ML-r2SCAN with HSE06 band edges predicts that fluorine substituting for oxygen (F_O) in AgAlO2 (P63/mmc) (remark: further charges may be stable) has a trap level E_t − E_v (1+/0) of 2.70 eV.